Predictions of a model fitted to DFT for real and hypothetical materials:

ML-r2SCAN meta-GGA run on Li₂ZrSe₃ (C2/m) finished: electron polaron binding = 55 meV